amorphous indium-silicon-selenium (25 at.% In, 24 at.% Si and 51 at.% Se)
functional: ML-r2SCAN with HSE06's shift
remark: a learned potential made the glass; this method failed a lab check
predicted optical band gap Eg from the Tauc plot: 1.40 eV

amorphous tin-tellurium-sulfur (16 at.% Sn, 55 at.% Te and 29 at.% S)
functional: ML-r2SCAN with HSE06's shift
remark: a learned potential made the glass; this method failed a lab check
predicted optical band gap Eg from the Tauc plot: 0.52 eV

amorphous Al37.1B6O40.9N15.9
functional: ML-r2SCAN with HSE06's shift
remark: a learned potential made the glass; this method failed a lab check
predicted optical band gap Eg from the Tauc plot: 4.94 eV

amorphous Al62B31Si7 oxide
functional: ML-r2SCAN with HSE06's shift
remark: a learned potential made the glass; this method failed a lab check
predicted optical band gap Eg from the Tauc plot: 6.34 eV